Ni₆Zn₅Sn (Cmmm); ML-r2SCAN; plasma frequency ω_p 5.77 eV
Mg₅ZnS₆ (C2/m), Zn_S defect; ML-HSE06 (remark: further charges may be stable); (+1/0) charge transition level above the VBM 2.54 eV
W(100) (Im-3m) deposited on AgAlSe₂(101) (I-42d); ML-r²SCAN+rVV10 with HSE06 band edges (remark: this method failed a lab check); n-type Schottky barrier height 0.74 eV
Ni₂GaAlS₅ (P-3m1); ML-r²SCAN+rVV10; hole effective mass 1.83 mₑ
Y₈C₃Se₃S (R-3m), (11-20) slab; ML-r²SCAN+rVV10; work function Φ 2.89 eV
Ti₃SiC₂/AlGaN₂(10-10) interface; ML-r²SCAN with HSE06 band edges (remark: this method failed a lab check); n-type Schottky barrier height 1.57 eV
Sc12Sn3GePd16 (C2/m); ML-r2SCAN; E_f -0.90 eV atom⁻¹
P₀.₆Y₀.₄O₂.₁–4H-SiC interface; ML-r²SCAN with hybrid band edges (remark: a learned potential made the glass; this method failed a lab check); electron injection barrier 3.12 eV
WN(0001) (P-6m2) deposited on TlErSe₂(0001) (R-3m); ML-r²SCAN+rVV10 with HSE06 band edges (remark: this method failed a lab check; 4f levels left out); n-type Schottky barrier height 1.38 eV
K₃(TeO₃)I (P3); an ML model of a calculation of effective masses (r²SCAN on HSE06's structure, without spin-orbit coupling); average hole effective mass 9.4 mₑ
Ag₂In₂O₃S (C2); ML-r²SCAN and r²SCAN+rVV10; static dielectric constant 12.0
Mg₃Hf₅ (R-3); ML-PBEsol; intrinsic resistivity at 300 K 90 μΩ cm
interface of Si₁₋ₓGeₓ (x = 0.78125) with AlAs on Si₀.₇₅Ge₀.₂₅(001); ML-HSE06+SOC (remark: this method failed a lab check); electron barrier from Si₀.₂₁₈₇₅Ge₀.₇₈₁₂₅ into AlAs -0.16 eV
ZrSi2O6 (C2); ML-r2SCAN; static dielectric constant 5.36
CsCa₃LaY₃F₁₉ (P1); ML-r2SCAN; bulk modulus 77 GPa
Zn₂GaPN₄ (I-4), Li_Zn defect; ML-r²SCAN with HSE06 band edges (remark: further charges may be stable); (0/-1) charge transition level above the VBM 0.54 eV
lithium zinc iodide (Fd-3m), (331) slab; ML-r2SCAN; IP 6.28 eV
a-AlTaSiOx (Al:Ta:Si = 62:28:10); an ML model of a learned potential; density ρ 4.48 g cm⁻³
Ra₄Na₃Sr₂La₃Te₁₂ (P2/m); ML-HSE06; estimated band gap 1.99 eV
BiIn₂F₉ (P1); ML-r²SCAN+U (remark: without LO-TO splitting); highest phonon wavenumber at q = 0 (without LO–TO splitting) 567 cm^-1
MoCoAg₃ (Cmcm); ML-r2SCAN; bulk modulus 131 GPa
Ni(AsO₃)₂ (P3₂21), (01-11) slab; ML-r²SCAN+U+rVV10; specific surface energy 1.07 J m⁻²
LiCdFeF6 (P-31c); ML-r2SCAN (remark: without LO-TO splitting); highest phonon wavenumber at q = 0 (without LO–TO splitting) 570 cm^-1
ordered Hf₀.₁₂₅Zr₀.₈₇₅O₂ (P1); ML-r2SCAN; conduction-band effective mass 3.1 mₑ